Estimated by a model fitted to DFT

Crystal & Theory & Separation work [J/m2] \\
\hline
TaN(10-11) (P-6m2) with a FePt(101) (P4/mmm) overlayer & ML-predicted r2SCAN+rVV10 & 4.15 \\
Pm-3m Ca3BiN(110) on P3121 GeO2(01-11) & ML-predicted r2SCAN+rVV10 & 2.43 \\
LuPO$_4$(110) (I4$_1$/amd) with a Cu$_2$CdSiS$_4$(110) (Pmn2$_1$) overlayer & ML-predicted r2SCAN+rVV10 & 0.56 \\
HfB$_2$(0001) (P6/mmm) with a TaO$_2$(100) (P4$_2$/mnm) overlayer & ML-predicted r2SCAN+rVV10 & 3.34 \\